| Formula | Symmetry | Case | Functional | Remark | Result |
|---|---|---|---|---|---|
| CuZn(110)/ZrO2(001) (tetragonal zirconia type) | - | - | ML-r2SCAN+rVV10 | this method failed a lab check | interface separation energy 0.8 J/m^2 |
| Ca2ScGaS5 | No. 36 | sulfur vacancy hopping, ion charge: -2, path: the easiest | ML-r2SCAN+rVV10 on a learned potential's paths | - | activation energy for migration 1.0 eV |
| non-crystalline Ge–Se (33 at.% Ge and 67 at.% Se) | - | - | ML-r2SCAN+D3 | a learned potential made the glass | E_form -0.2 eV atom⁻¹ |
| Cd(0001)/fluorite-type SrF2(111) | - | - | ML-r2SCAN+rVV10 | this method failed a lab check | interface separation energy 0.4 J/m^2 |
| Sr3Hf2ZrO9 | No. 164 | - | ML-r2SCAN | - | static ε_r 53 |
| Sc5Si3 on Si(001), with segregated Cl | - | - | ML-r2SCAN with HSE06 band edges | this method failed a lab check | Schottky barrier Φ_n 0.2 eV |
| non-crystalline zirconium barium oxynitride (Zr0.65Ba0.35O0.66N0.66) | - | - | ML-r2SCAN+rVV10 | a learned potential made the glass | dens. 5.3 g/cm3 |
| non-crystalline boron tellurium oxynitride (B0.69Te0.31O0.314N0.894) | - | - | ML-r2SCAN | a learned potential made the glass | total dielectric constant (electronic + ionic) 10 |
| La4MnRh3 | No. 47 | - | ML-r2SCAN | - | shear modulus 20 GPa |
| Cs2MnScS4 | No. 70 | cesium vacancy hopping, ion charge: 1, path: the easiest | ML-r2SCAN+rVV10 on a learned potential's paths | - | activation energy for migration 0.5 eV |
| As3Ru2 | No. 123 | - | ML-r2SCAN | - | intraband plasma frequency 4.1 eV |
| non-crystalline Hf–Te–Se (4 at.% Hf, 39 at.% Te and 57 at.% Se) | - | - | ML-r2SCAN+rVV10 | a learned potential made the glass | E 17 GPa |
| non-crystalline Fe–B–P (36 at.% Fe, 47 at.% B and 17 at.% P) | - | - | ML-r2SCAN | a learned potential made the glass | dens. 5.6 g/cm3 |
| BeY/a-Al2O3 interface | - | - | ML-r2SCAN | a learned potential made the glass | work per unit area to separate the interface without relaxation 3.5 J/m^2 |
| non-crystalline Ge–Se–S (13 at.% Ge, 66 at.% Se and 21 at.% S) | - | - | ML-r2SCAN | a learned potential made the glass | total dielectric constant (electronic + ionic) 6.9 |
| Cd3Ge3TeSe5S | Pc | neutral S vacancy, S-rich | ML-HSE06+D3 | - | energy of formation 2.3 eV |